## InGaGeSe₂S₃ (P2₁/c, #14)
ML-hybrid DFT (HSE06) results
estimated VBM–CBM gap: 2.55 eV

## Ba4MnAuB (Cmcm)
ML-hybrid DFT (HSE06) results
estimated VBM–CBM gap: 0.00 eV